Estimates, from a fitted model

Each compound, then its ML-estimated band gap E_g [eV]
As₀.₆P₀.₄ = 0.21
CuB₂O₃.₇S₀.₃ = 3.24
AlAgGeWSe₆ = 1.56
Cs0.7K0.3EuSiS4 = 1.82
Zn₅.₈₄GaSn₀.₁₆O₈ = 3.10
Cs₂Sn₃Sb₂Te₄S₆ = 1.50
Ag₂Hg₃(SnS₄)₂ = 1.66
BiSr₆ClO₇ = 3.27
P2S2.75O0.25 = 2.88
TiPt₂O₄ = 1.29
Hf0.05Zr0.95Se2 = 1.10
monoclinic Na₂Cr₄O₁₃ (P2₁/c, monoclinic) = 1.95
CuInS₀.₉Te₁.₁ = 1.12
CsZr0.2Mo1.8O6 = 3.16
K₂Cd₃Si₂S₈ = 3.26
Gd₂O₁₁P₂Tm₂ = 6.59
Dy₁.₉₅Nd₀.₀₅O₃ = 5.07
Te2CdGe = 0.64
Ru₀.₉W₀.₁S₁.₉ = 1.41
monoclinic In₂K₄O₂₁Zr₈ (P2₁/c, monoclinic) = 4.66
orthorhombic K₂MgSnS₄ (Pmn2₁, orthorhombic) = 3.05
Cs₃Al₆O₁₀F = 6.67
HfSe₀.₃₂S₁.₆₈ = 1.69
ordered FeI₀.₇₅Cl₀.₂₅O = 1.93